Predictions of a model fitted to DFT for materials that may not exist.

| Formula | Symmetry | Functional | Bulk resistivity at room temperature [micro-ohm cm] |
|---|---|---|---|
| C4 Ta1 Ti4 | C2/m | ML-DFT-r2SCAN | 20.6 |
| Al4 Cu2 Y3 | C2/m | ML-DFT-r2SCAN | 38.9 |